# Output of a DFT surrogate for materials that may not exist

When ScZrPAs (R3m) is calculated with ML-DFT (r2SCAN), the reflectivity at the dip is 37.1 %.
When YMg11Cu (C2/m) is calculated with ML-DFT (r2SCAN), the reflectivity at the dip is 72.6 %.
We ran ML-DFT (r2SCAN) on trigonal BaGaAg₂Ir₄ (P3̄m1, #164) and found that its reflectivity at the dip is 47.1 %.
When Y5Cu2Sb (I4/mcm) is calculated with ML-DFT (r2SCAN), the reflectivity at the dip is 31.6 %.
We ran ML-DFT (r2SCAN) on orthorhombic BaMgInAl₂ (Imm2, #44) and found that its reflectivity at the dip is 53.8 %.
When orthorhombic Ti₅VCrBi (Amm2, #38) is calculated with ML-DFT (r2SCAN), the reflectivity at the dip is 49.3 %.
We ran ML-DFT (r2SCAN) on cubic Cu₂HfGa (Fm3̄m, #225) and found that its reflectivity at the dip is 38.6 %.
We ran ML-DFT (r2SCAN) on tetragonal La₅Mg₄Cu (P4/mmm, #123) and found that its reflectivity at the dip is 54.2 %.
We ran ML-DFT (r2SCAN) on trigonal Ru₂Al₂Si (P3̄m1, #164) and found that its reflectivity at the dip is 33.9 %.
We ran ML-DFT (r2SCAN) on monoclinic CoZr₂Al₄ (Cm, #8) and found that its reflectivity at the dip is 47.1 %.
We ran ML-DFT (r2SCAN) on tetragonal La₂HfZn (P4/mmm, #123) and found that its reflectivity at the dip is 58.9 %.
When tetragonal Sr₆Y₆Ta₃Cd₂₂Si₉Pd₁₂ (P4̄m2, #115) is calculated with ML-DFT (r2SCAN), the reflectivity at the dip is 47.7 %.
We ran ML-DFT (r2SCAN) on trigonal Sc₃RhZn₂ (P3̄m1, #164) and found that its reflectivity at the dip is 37.2 %.
We ran ML-DFT (r2SCAN) on orthorhombic HfZr₅Bi₂ (Pbam, #55) and found that its reflectivity at the dip is 46.4 %.
We ran ML-DFT (r2SCAN) on La6MgGe2 (Immm) and found that its reflectivity at the dip is 51.1 %.
We ran ML-r²SCAN+rVV10 on Rb5ZrO4 (Cmmm) and found that its reflectivity at the dip is 3.1 %.
When trigonal Y₃Zr₁₁Sn₄CN (P3̄m1, #164) is calculated with ML-DFT (r2SCAN), the reflectivity at the dip is 43.0 %.
When Sc15Ta14CrC15O7 (Cmcm) is calculated with ML-DFT (r2SCAN), the reflectivity at the dip is 35.1 %.
When rhombohedral LaPZnMg (R3m, #160) is calculated with ML-DFT (r2SCAN), the reflectivity at the dip is 34.1 %.
We ran ML-DFT (r2SCAN) on orthorhombic ScZr₃ (Fdd2, #43) and found that its reflectivity at the dip is 57.5 %.
We ran ML-DFT (r2SCAN) on Hf8BC7 (Fm-3m) and found that its reflectivity at the dip is 37.2 %.
We ran ML-DFT (r2SCAN) on orthorhombic Pd₂Ag₃Au (Cmmm, #65) and found that its reflectivity at the dip is 49.0 %.
We ran ML-DFT (r2SCAN) on tetragonal Ta₂Ni₉Cr (P4/mmm, #123) and found that its reflectivity at the dip is 59.5 %.
We ran ML-DFT (r2SCAN) on hexagonal TiVPtC (P6̄m2, #187) and found that its reflectivity at the dip is 49.9 %.